ML-r²SCAN gives dysprosium niobate (DyNbO₄) (P1̄) (remark: 4f levels left out) an estimated direct band gap of 4.12 eV.

ML-r²SCAN gives Sr₃Eu₃Te₅RhW (P1̄) a ρ of 6.41 g/cm^3.

ML-r²SCAN predicts that Mn₂O₂(CN₂) (C2/m) has a cohesive energy of 5.19 eV/atom.

ML-r2SCAN+rVV10 shifted to the HSE06 gap gives Ge18H9LuO3 (C2/c) a Δn(589 nm) of 0.40.

ML-r²SCAN predicts that Sr₂MgCu₂Rh₂ (Cm) has an energy of the lowest plasmon mode of 7.6 eV.

ML-r2SCAN+rVV10 predicts that lanthanum(III) chloride (LaCl₃) (Cmcm) has an estimated change in the smallest direct energy gap per unit volumetric strain of 0.34 eV.

ML-r²SCAN gives Sc₆I₃TeS₂ (C2/m) a density of electronic states at ε_F of 0.473 per eV per atom.

ML-r²SCAN predicts that MoAl₅ (P321) has a resistivity–mean free path product along the best axis of 23.1 ×10⁻¹⁶ Ω m².

ML-r²SCAN gives the (11-20) surface of CsV3O6(SO3)2 (P63) (from the bulk band edges) an electron affinity χ of 4.91 eV.

ML-r²SCAN predicts that Mg₅Al₉ (R3̄m) has a width of the hyperbolic frequency range of 0.000 eV.

ML-r2SCAN+U predicts that NaNi12Ag7Pd4F48 (R-3m) has a Weiss temperature of -15 K.

ML-r2SCAN + spin-orbit coupling gives NaIn(TeO₄)₂ (R3̄) a spin-splitting parameter α of the conduction band of 0.0000 eV Å.

ML-r2SCAN+rVV10 predicts that Al2Se2S (P2) has a ρ of 3.38 g/cm^3.

ML-r2SCAN shifted to the HSE06 gap + spin-orbit coupling gives Na₅NpO₆ (C2/m) a RI at 589 nm of 1.92.

ML-r²SCAN gives Sc₃IrAl₃Si₂ (P6̄2m) a ratio of absorption cross-section to particle volume for a small sphere suspended in water at wavelengths of 700 to 1350 nm of 3.72 μm²/μm³.

ML-r²SCAN gives TmCuS₂ (Pnma) an ionic permittivity of 7.3.